Machine-learning estimates, not calculations

ML-estimated r2SCAN+rVV10 gives tetragonal SrTiN2 (001) covered by orthorhombic Cr3C2 (001) (remark: this method failed a lab check: work of separation) a W_sep of 1.25 J/m^2. ML-estimated r2SCAN+rVV10 gives P21/m Bi2In4S9(001) on P4/nmm SnO(001) a W_sep of 0.44 J/m^2. ML-estimated r2SCAN+rVV10 gives hexagonal LaSeF (10-10) covered by tetragonal Bi2O2Te (103) a W_sep of 0.45 J/m^2. ML-estimated r2SCAN+rVV10 gives hexagonal Ti3Al (0001) covered by cubic ScNi2 (111) a W_sep of 4.74 J/m^2. ML-estimated r2SCAN+rVV10 gives tetragonal SrCu2O2 (100) covered by hexagonal Mg (10-10) (remark: this method failed a lab check: work of separation) a W_sep of 1.21 J/m^2. ML-estimated r2SCAN+rVV10 gives cubic LaS (100) covered by cubic Y2C3 (100) a W_sep of 1.28 J/m^2. ML-estimated r2SCAN+rVV10 predicts that the Ce (111)/orthorhombic perovskite-type NaTaO3 (120) interface (remark: this method failed a lab check: a work of adhesion's change between two substrates) has a W_sep of 1.89 J/m^2. ML-estimated r2SCAN+rVV10 gives the Rh (111)/tungsten carbide-type MoC (10−10) interface (remark: this method has passed no lab check, and failed one on pairs that react) a W_sep of 5.17 J/m^2.